Estimated by a model fitted to DFT

m-HfO2, complex of Mn in place of one Hf atom and a Sn atom occupying a Hf site / surrogate HSE06 / binding energy (positive if they attract) (Mn_Hf(-2) + Sn_Hf(-2) → Mn_Hf–Sn_Hf(-4)) -0.62 eV
beta-Ga2O3 in C2/m, La on Ga's site next to interstitial Li / estimated HSE06 / binding energy when E_F lies at the conduction band's bottom 0.14 eV
wurtzite AlN, one S atom in place of a host N atom with substitutional Na on the Al site as its nearest neighbour / surrogate HSE06 / charge-conserving binding energy for Na_Al(-2) + S_N(+1) → Na_Al–S_N(-1) 1.45 eV
monoclinic ZrO2 in P21/c, Hf occupying one Zr site with Be at an interstitial site as its nearest neighbour / ML-HSE06 / binding energy for all-neutral constituents 0.05 eV
α-Al2O3, single Mn interstitial directly beside O at an interstitial site / ML-predicted HSE06 / binding energy of the pair in charge state +3 0.74 eV